Surrogate-model predictions

Compound & Theory & Remark & Work of separation per unit area [J m⁻²] \\
\hline
Pm-3m MgPd (110)/Cmce BaSiN$_{2}$ (010) junction & estimated r2SCAN+rVV10 & this method failed a lab check: work of separation & 0.73 \\
Pm-3m FeCo(110) on Fm-3m Na2S(111) & estimated r2SCAN+rVV10 & this method failed a lab check: work of separation & 0.51 \\